Within ML-r²SCAN, Mg4Sb2O9 (space group P-3c1, no. 165) is found to have a me* in the ab plane of 0.38 m_e. Within ML-r²SCAN, Cd3Ta4O12F2 (space group R-3m) is found to have a me* in the ab plane of 0.52 m_e. Fe4Sb3P3Cl2O20 (space group I-42m, no. 121) was studied in ML-r²SCAN, where its me* in the ab plane equals 16.5 m_e. CdMg2Cs3Cl9 (space group P-3m1, no. 164) was studied in ML-r2SCAN+rVV10, where its me* in the ab plane equals 0.41 m_e. TiSrGe3O9 (space group P-6c2, no. 188) was studied in ML-r²SCAN, where its me* in the ab plane equals 4.2 m_e. Within ML-r2SCAN+rVV10, caesium antimonide (space group P63/mmc, no. 194) is found to have a me* in the ab plane of 0.231 m_e. Within ML-r²SCAN, Mg3WO6 (space group R-3) is found to have a me* in the ab plane of 3.5 m_e. Within ML-r2SCAN+rVV10, Cd2ClF3 (space group P-3m1) is found to have a me* in the ab plane of 0.42 m_e. Within ML-r2SCAN+rVV10, Ga3Rb2FrSi2 (space group R-3m, no. 166) is found to have a me* in the ab plane of 0.38 m_e. Within ML-r2SCAN+rVV10, Rb3Er3Zr2S10 (space group R-3m) is found to have a me* in the ab plane of 0.56 m_e. Within ML-r²SCAN, SnLaLiO4 (space group P4/nmm, no. 129) is found to have a me* in the ab plane of 0.46 m_e. ZnBaAsF (space group P4/nmm, no. 129) was studied in ML-r²SCAN, where its me* in the ab plane equals 0.151 m_e. SnCr2O4 (space group P41212, no. 92) was studied in ML-r2SCAN+U, where its me* in the ab plane equals 1.77 m_e. Within ML-r2SCAN+rVV10, InLa3S6 (space group R-3, no. 148) is found to have a me* in the ab plane of 1.32 m_e. PbCu2Br8 (space group I-4) was studied in ML-r²SCAN, where its me* in the ab plane equals 2.04 m_e. SrLa2O(BO3)2 (space group R-3c) was studied in ML-r²SCAN, where its me* in the ab plane equals 1.33 m_e.